Estimated by a model fitted to DFT

- Pm-3n Nb3Au (100)/P2_1/m HfTe3 (001) stack: ML-r2SCAN+rVV10 work of separation 2.2 J/m²
- P63/mcm Hf5Al3N(10-11) on Im-3m W(111): ML-r2SCAN+rVV10 work of separation 4.5 J/m²
- Fm-3m VH2 (111)/P-3m1 CaCd2P2 (0001) stack: ML-r2SCAN+rVV10 (remark: this method failed a lab check: work of separation) work of separation 0.7 J/m²
- R-3m Pt2Te3 (0001)/P2_1/m V2O5 (001) stack: ML-r2SCAN+rVV10 (remark: this method failed a lab check: work of separation) work of separation 0.4 J/m²
- Fm-3m PbTe (110)/Im-3 IrSb3 (110) stack: ML-r2SCAN+rVV10 work of separation 1 J/m²
- Hf-terminated HfB2 (0001)–Co (0001) interface: ML-r2SCAN+rVV10 (remark: this method has passed no lab check, and failed one on pairs that react) work of separation 5.2 J/m²
- Fm-3m TiN (100)/Fm-3m BaSe (100) stack: ML-r2SCAN+rVV10 (remark: this method failed a lab check: work of separation) work of separation 0.6 J/m²
- Fm-3m DyH2 (110)/Pnma YCrO3 (100) stack: ML-r2SCAN+rVV10 (remark: this method failed a lab check: work of separation) work of separation 2.3 J/m²
- P3_121 GaPO4 (0001)/R-3c Cr2O3 (0001) stack: ML-r2SCAN+rVV10 work of separation 3 J/m²
- P6/mmm VB2(10-11) on Pnma PrScO3(001): ML-r2SCAN+rVV10 (remark: this method failed a lab check: work of separation) work of separation 1.7 J/m²
- P21/m V2O5(001) on P-3m1 SrMg2N2(0001): ML-r2SCAN+rVV10 work of separation 1.3 J/m²
- I4/mmm WSi2 (110)/Pm-3m CoAl (111) stack: ML-r2SCAN+rVV10 work of separation 4.9 J/m²
- Pnma Sn2S3 (001)/P-3m1 CaCd2As2 (0001) stack: ML-r2SCAN+rVV10 work of separation 0.4 J/m²
- P6422 TaSi2(10-10) on P6222 NbGe2(10-10): ML-r2SCAN+rVV10 work of separation 4 J/m²
- P2_12_12_1 BaSiO3 (001)/Pnma CuSbS2 (001) stack: ML-r2SCAN+rVV10 work of separation 0.4 J/m²
- Fm-3m Au (110)/Fd-3m LiGa (110) stack: ML-r2SCAN+rVV10 work of separation 2.3 J/m²